Estimates, from a fitted model

# ML-estimated band-gap energy [electron volts]; ML-estimated atomic volume [Å³/atom]; ML-estimated room-temperature thermal conductivity [W/(m K)]
RbGd2Ag3S5 | 2.24 23.3 0.66
Sc0.85In0.15AgS2 | 1.85 19.92 0.81
BSb0.98As0.02 | 1.44 17.71 202
TlEuPSe4 | 1.82 28.7 0.71
Ni0.99Pt0.01H2O2 | 3.38 7.71 7.1
Ge0.03Pb0.95Se0.97S0.05 | 0.26 28.4 1.27
Zn0.82Cd0.18Te | 2.09 29.1 3.41
Cs3Ta2SbS11 (Cc, no. 9) | 2.16 28.6 0.63
Sr4P2(Se2O7)3 | 4.77 14.82 1.27
Na0.95Cs0.05Sb (P2_1/c, no. 14) | 0.80 30.9 0.88
K3CrGe6N6 | 1.57 17.15 3.88
Cs2AgBi0.6Sb0.4Br6 | 2.15 36.0 0.333
Pnma SrAl0.1Sn0.9O3 | 4.32 12.89 3.50
SrTa2As2O11 | 3.81 14.53 2.50
As3I7 | 2.32 38.7 0.71
TiP25O39 | 2.94 15.47 3.57
CsInZnTe3 | 1.86 37.2 0.70
Cd3S4 | 2.00 23.0 1.64
La4InBiS9 | 1.81 24.6 0.70
Cu1.739Ag0.111Zn0.66Cd0.44SnS4.1 | 1.41 20.7 2.25
Pnma Mn2Ti0.25Ca0.75O4 | 2.03 10.83 2.31
Zn0.4Mg0.6Te | 2.89 31.0 3.59
EuICl | 3.07 30.3 0.86
Ag2Ga0.7B0.3Se3 | 1.51 23.4 0.308
In3ScS6 | 1.56 22.0 1.52
Ga1.9Sn0.1O3 | 4.92 10.67 7.3
Na1.7Tl0.3S | 2.42 24.1 1.45
Nb2Cu3S8 (P-1, no. 2) | 1.52 20.7 2.48
SbI2.75Cl0.25 | 2.14 41.0 0.401
SbI | 0.94 37.5 0.92
Y4Te2SN2 | 1.59 23.6 2.76
Na2GeS4Pb | 2.38 23.5 0.92